Machine-learning estimates, not calculations

ML-predicted r2SCAN+rVV10 gives Pm-3m Ti3AlN(110) on F-43m InAs(110) (remark: this method failed a lab check: work of separation) a work of separation of 2.66 J/m^2.
ML-predicted r2SCAN+rVV10 gives cubic LaRh₂(110) deposited on orthorhombic V₆Si₅(011) a work of separation of 3.75 J/m^2.
ML-predicted r2SCAN+rVV10 gives Fm-3m TiC(100) on P-3m1 Tm2O2S(0001) (remark: this method failed a lab check: work of separation) a work of separation of 1.38 J/m^2.
ML-predicted r2SCAN+rVV10 gives B35 CoSn(101̄0) deposited on fcc Cu(100) a work of separation of 2.95 J/m^2.
ML-predicted r2SCAN+rVV10 predicts that hexagonal Zn(0001) deposited on rutile-type IrO₂(110) has a work of separation of 2.11 J/m^2.
ML-predicted r2SCAN+rVV10 gives P4/mmm CuAu(001) on Pm-3m LaB6(111) a work of separation of 2.43 J/m^2.
ML-predicted r2SCAN+rVV10 gives rhombohedral Sr₂NI(0001) deposited on trigonal CaCd₂Sb₂(0001) a work of separation of 0.21 J/m^2.
ML-predicted r2SCAN+rVV10 gives tetragonal YB₄(001) deposited on tetragonal Ba₂OTe(001) (remark: this method failed a lab check: work of separation) a work of separation of 1.84 J/m^2.
ML-predicted r2SCAN+rVV10 predicts that P63/mmc NbSe2(0001) on Pnma CaH2(001) (remark: this method failed a lab check: work of separation) has a work of separation of 0.79 J/m^2.
ML-predicted r2SCAN+rVV10 predicts that monoclinic CuAl(101̄) deposited on body-centered cubic Nb(111) has a work of separation of 4.03 J/m^2.
ML-predicted r2SCAN+rVV10 gives P4/mmm MnGa(001) on Pm-3m LiTl(110) a work of separation of 2.14 J/m^2.
ML-predicted r2SCAN+rVV10 predicts that Pt(111) bonded to berlinite-structured AlPO₄(101̄2) (remark: this method failed a lab check: a work of adhesion's change between two substrates) has a work of separation of 0.72 J/m^2.
ML-predicted r2SCAN+rVV10 predicts that cubic TiRu(111) deposited on monoclinic BiO₂(100) (remark: this method failed a lab check: work of separation) has a work of separation of 4.63 J/m^2.
ML-predicted r2SCAN+rVV10 predicts that CsCl-type HoRh(110) deposited on hexagonal NiSb(101̄0) has a work of separation of 2.21 J/m^2.
ML-predicted r2SCAN+rVV10 predicts that B2 YbIn(110) deposited on cubic Mo₃Ge(100) has a work of separation of 2.67 J/m^2.
ML-predicted r2SCAN+rVV10 gives cubic ZrRh₃(100) deposited on hexagonal Hf₅Al₃N(101̄0) a work of separation of 5.51 J/m^2.
ML-predicted r2SCAN+rVV10 predicts that P4/mmm TiAlN2(110) [rock salt (100)] on P63/mcm Y5Si3(10-10) has a work of separation of 1.67 J/m^2.
ML-predicted r2SCAN+rVV10 gives orthorhombic SiS₂(010) deposited on NaCl-type TbN(100) a work of separation of 0.34 J/m^2.
ML-predicted r2SCAN+rVV10 gives simple cubic Po(100) deposited on orthorhombic Sr₃GeO(010) (remark: this method failed a lab check: work of separation) a work of separation of 0.99 J/m^2.
ML-predicted r2SCAN+rVV10 gives orthorhombic Ni₂Si(100) deposited on face-centered cubic Pt(100) a work of separation of 4.48 J/m^2.
ML-predicted r2SCAN+rVV10 predicts that Pd(001) bonded to wolframite-structured MgWO₄(1̄11) (remark: this method failed a lab check: a work of adhesion's change between two substrates) has a work of separation of 0.94 J/m^2.
ML-predicted r2SCAN+rVV10 predicts that Fm-3m MnS(100) on Immm Li2PdO2(001) has a work of separation of 1.01 J/m^2.
ML-predicted r2SCAN+rVV10 predicts that Cu(001) bonded to fluorite-structured PbF₂(111) (remark: this method failed a lab check: a work of adhesion's change between two substrates) has a work of separation of 0.73 J/m^2.
ML-predicted r2SCAN+rVV10 predicts that A15 W(100) deposited on cubic Ir(100) has a work of separation of 6.61 J/m^2.
ML-predicted r2SCAN+rVV10 gives Na(110) bonded to rutile-structured MgF₂(100) (remark: this method failed a lab check: a work of adhesion's change between two substrates) a work of separation of 0.37 J/m^2.
ML-predicted r2SCAN+rVV10 predicts that P63/mmc Tc(0001) on R-3m MgB9N(10-11) (remark: this method failed a lab check: work of separation) has a work of separation of 4.04 J/m^2.
ML-predicted r2SCAN+rVV10 predicts that orthorhombic Ag₃Sn(001) deposited on hexagonal HfB₂(101̄1) has a work of separation of 2.08 J/m^2.
ML-predicted r2SCAN+rVV10 gives 3C-Ag(111) deposited on cubic Laves phase PrMg₂(111) a work of separation of 1.83 J/m^2.
ML-predicted r2SCAN+rVV10 gives P2/c InTaO4(010) on I-42m NiSi3P4(102) a work of separation of 1.36 J/m^2.
ML-predicted r2SCAN+rVV10 gives cubic LaRu₂(100) deposited on tetragonal Si₃Ge(112) [diamond structure (110)] (remark: this method failed a lab check: work of separation) a work of separation of 3.21 J/m^2.
ML-predicted r2SCAN+rVV10 predicts that hexagonal YCu₅(0001) deposited on 3C-Ag(111) has a work of separation of 2.82 J/m^2.
ML-predicted r2SCAN+rVV10 predicts that cubic TiN(100) deposited on tetragonal MnO₂(110) (remark: this method failed a lab check: work of separation) has a work of separation of 2.64 J/m^2.